Estimates for ideal, clean interfaces

Task: estimate the estimated r²SCAN+rVV10 result for P63/mmc Zn(10-10) on Pm-3m CoAl(110).
Answer: interface separation energy 2.59 J m⁻²

Q: What does estimated r²SCAN+rVV10 give for R-3m PdCoO2(01-12) on P-4m2 InGaAs2(001) [zincblende (100)] (remark: this method failed a lab check: work of separation)?
A: The interface separation energy is 1.14 J m⁻².

Q: What does estimated r²SCAN+rVV10 give for Pnnm CrB4(100) on Fm-3m Cu(111)?
A: The interface separation energy is 3.52 J m⁻².

Task: estimate the estimated r²SCAN+rVV10 result for cubic Ba<sub>3</sub>SnO(110) grown on cubic ScPt(110).
Answer: interface separation energy 0.81 J m⁻²

Task: estimate the estimated r²SCAN+rVV10 result for Bi(0001) on TiSi2(010) (C54 structure) (remark: this method has passed no lab check, and failed one on pairs that react).
Answer: work of interfacial separation per unit area 0.93 J m⁻²

Q: What does estimated r²SCAN+rVV10 give for cubic Pd(111) grown on trigonal La<sub>2</sub>O<sub>2</sub>Se(01-11) (remark: this method failed a lab check: work of separation)?
A: The interface separation energy is 1.47 J m⁻².

Task: estimate the estimated r²SCAN+rVV10 result for Pa-3 MgTe2(110) on Fm-3m TbN(100).
Answer: interface separation energy 0.68 J m⁻²

Task: estimate the estimated r²SCAN+rVV10 result for cubic ScAl<sub>3</sub>(100) grown on hexagonal CuScO<sub>2</sub>(11-20) (remark: this method failed a lab check: work of separation).
Answer: interface separation energy 1.57 J m⁻²

Q: What does estimated r²SCAN+rVV10 give for cubic RuAl(111) grown on cubic NiAl(111)?
A: The interface separation energy is 6.74 J m⁻².

Q: What does estimated r²SCAN+rVV10 give for Fm-3m VN(100) on Fd-3m TiW(100) [bcc (100)]?
A: The interface separation energy is 3.21 J m⁻².

Task: estimate the estimated r²SCAN+rVV10 result for cubic TmTl(110) grown on trigonal SrZn<sub>2</sub>P<sub>2</sub>(0001) (remark: this method failed a lab check: work of separation).
Answer: interface separation energy 1.6 J m⁻²

Task: estimate the estimated r²SCAN+rVV10 result for P-3m1 Nd2O2Se(0001) on P-421m BaS3(101).
Answer: interface separation energy 0.73 J m⁻²